# Properties predicted by machine learning (not simulated directly)

ML-HSE06 run on CuLuZrSeS2 (space group Cmcm), (010) surface, from the bulk band edges finished: ionization potential = 5.38 eV